Estimates, from a fitted model

ML-estimated energy gap [electron volts]
Cs0.8K0.2 (Fm-3m): 3.26
Na0.95Rb0.05Ti2BiO6: 3.32
YbEu3O6 (Pnnm, #58): 4.14
Dy2ZrZnO6: 4.90
Ga1.85Tl0.15O3: 4.27
GaN0.8As0.2: 1.93
Fe2S3O9: 3.47
CuBaZnSO6: 2.86
ScCuCa0.049Ba0.001O2: 3.95
Zn0.72Cd0.28S: 3.14
CuGeSe3: 1.39
Cr0.06Cu1.94SiO4: 2.61
I0.8BrCl0.2: 1.78
NbCu3S3.2O0.8 (P-43m): 2.50
N0.75As0.25P: 1.82
TaS3Au: 0.79
LuCsTe2 (R-3m, #166): 2.48
Hg2MgN2: 1.11
Sn0.97V0.03O2: 3.78
LiMgP0.7V0.3O4: 3.66
Eu0.3Ba0.7Li2SnS4: 2.22
Co1.7Al1.3O4: 3.01
Hg2YNaCs2I10: 2.34
Be0.25Cd0.75TeAs0.01: 1.91
HgAg2In3AlTe8: 0.95
Ga4GdNaSe8: 2.48
CuKLa2Se4: 1.83
Sn3Ge2Se8 (P-3m1): 1.12
Mg2Eu2.25Tb0.75Sb3O14: 3.18
PdZnNb2TiO9: 2.03
GeZrTe3: 0.42
CuCo2Cr2Rb4S8: 1.22